Estimates, from a fitted model

Columns: ML-estimated band gap E_g [eV]; ML-estimated melting point [kelvin]; ML-estimated Vickers hardness [GPa]
Gd2Te3O12 is 3.50 1521 6.4
KHo0.85Er0.15S2 [R-3m] is 3.85 1884 2.09
Al0.1Ga0.9N is 3.55 2146 15.8
K2Na6Ca9Sn6S25 is 2.80 1227 1.75
K2NaAl0.25B0.75H6 [Fm-3m] is 4.70 792 2.01
Sr2MnO2Cl0.4Br1.6 [I4/mmm] is 3.68 1394 2.08
CuTlHgGeS4 is 1.64 969 1.75
CsNb3(BiO3)4 is 2.95 1433 4.94
Ba3GaS4I is 3.44 1588 2.29
Li0.48Ag7.52GeS6 [Pna21] is 1.47 1067 1.14
Ag2MgGeO4 is 2.44 1302 3.95
H6PtNa4S6 is 2.22 671 0.98
Hf0.05In0.95S3 is 2.21 971 2.05
PtS0.2O1.8 is 1.66 1271 7.8
RuSi0.76Ge0.24 is 0.23 1913 11.6
HfSnO4 is 4.83 2413 10.3
Lu2S2.3Se0.7 is 2.81 1986 3.51
Er3Mg0.5SiO0.35S6.65 [P63] is 2.82 1568 5.1
In0.34Ga0.66N is 2.20 1879 11.9
KAg1.94Er0.06As3Se6 is 1.70 724 0.92
Na4Pd4Si19 is 0.91 1066 6.2
Sm0.3La0.7FeO3 is 2.09 1900 8.2
Sr4Ta2W2O15 is 3.68 1963 6.5
Ba2.88Sr0.12FeIr2O8.5 is 0.37 1661 7.7
In2CO5 is 3.98 1620 4.90
HfMg15Te14Se3 is 2.50 1356 1.47
TiNi0.5Cu0.5W0.028O3 is 2.28 1724 8.3
Cs2SnHgSe4 is 2.14 964 0.92
CaTa2Bi2IF17 is 3.48 740 2.17
Na2SnGe2Se6 is 1.93 808 1.36
Na2Hg3Se4 is 1.47 920 0.67
Zn0.93Mg0.07O is 3.39 1999 4.94